* In<sub>0.5625</sub>Al<sub>0.25</sub>Ga<sub>0.1875</sub>As/InAs heterojunction, coherently strained to (001)-oriented GaSb: ML-HSE06+SOC (remark: this method failed a lab check) conduction-band offset (InAs minus In<sub>0.5625</sub>Al<sub>0.25</sub>Ga<sub>0.1875</sub>As) -0.3 eV
* V(110)/olivine-structured BeAl<sub>2</sub>O<sub>4</sub>(100): ML-r2SCAN+rVV10 with HSE06 band edges barrier height Φ<sub>Bn</sub> 4.2 eV
* tetragonal copper gold selenide (Cu<sub>5</sub>Au<sub>3</sub>Se) in P4/nmm, (001)-oriented surface: an ML model of the study of adsorption in HSE06+D4 (starting from r2SCAN's structures) H* adsorption energy ΔE<sub>ads</sub> (hybrid DFT, HSE06+D4) 0.7 eV
* tetragonal VNaK<sub>2</sub>OF<sub>5</sub> in I4mm: ML-DFT-HSE06 predicted energy band gap 4.1 eV
* orthorhombic ordered Ga<sub>2</sub>Te<sub>2.5</sub>S<sub>0.5</sub> in Pmm2: ML-r2SCAN+rVV10 predicted energy band gap 0.8 eV
* Cu5AgBe3B in P3m1, (10-11) surface: ML-RPBE adsorption energy of CO calculated with the RPBE functional -1.0 eV
* Au(001)/rhombohedral perovskite-structured LaAlO<sub>3</sub>(10−10): ML-r2SCAN+rVV10 with HSE06 band edges barrier height Φ<sub>Bn</sub> 2.4 eV
* melt-quenched amorphous Si<sub>0.58</sub>Sr<sub>0.34</sub>Pb<sub>0.08</sub>O<sub>1.58</sub>: ML-DFT-r2SCAN (remark: a learned potential made the glass) DC dielectric constant 9
* bilayer Zn(SH)<sub>2</sub>: ML-r2SCAN+rVV10 (remark: this method failed a lab check) W<sub>sep</sub> 0.32 J/m2
* orthorhombic zinc rhodium aluminum oxide (Zn<sub>4</sub>Rh<sub>5</sub>Al<sub>3</sub>O<sub>16</sub>) in Fddd: ML-DFT-HSE06 predicted energy band gap 3.1 eV
* melt-quenched amorphous In<sub>0.09</sub>Sn<sub>0.07</sub>Ge<sub>0.05</sub>Se<sub>0.79</sub>: ML-r2SCAN with HSE06's shift (remark: a learned potential made the glass; this method failed a lab check) predicted Tauc gap 1.3 eV
* rhombohedral Ca<sub>3</sub>SiN<sub>3</sub> in R-3: ML-DFT-r2SCAN bulk modulus 91 GPa
* orthorhombic palladium copper antimonide (PdCu<sub>2</sub>Sb<sub>2</sub>) in Pmn2<sub>1</sub>: ML-DFT-r2SCAN formation energy from the elements -0.1 eV atom⁻¹
* monoclinic lead vanadium fluoride (PbVF<sub>4</sub>) in P2<sub>1</sub>/c: ML-r2SCAN+U conduction-band effective mass 0.9 m_0
* cubic Ga<sub>4</sub>AsN<sub>3</sub> in P-43m: ML-r2SCAN+rVV10 effective hole mass 0.6 m_0
* amorphous Si55Ta38Al7 oxynitride with 34% N: ML-DFT-r2SCAN (remark: a learned potential made the glass) predicted bandgap with tail states 2.5 eV